Estimated by a model fitted to DFT

ML-HSE run on alpha-aluminium oxide, Mg(Al)–F(i) finished: binding energy of the complex (Mg(Al)^{1-} + F(i)^{1+} -> (Mg(Al)-F(i))^{0}, positive means attraction) = 1.04 eV
surrogate HSE run on hafnium dioxide in Pca21, orthorhombic, V(O)–Fe(i) finished: binding energy of the complex (V(O)^{1-} + Fe(i)^{0} -> (V(O)-Fe(i))^{1-}, positive means attraction) = 1.13 eV